{"compound": "rhombohedral Au2Ir2Nb7Ti7(01-15)", "space_group": "#155", "method": "ML-RPBE", "RPBE adsorption energy of N [eV]": -2.6}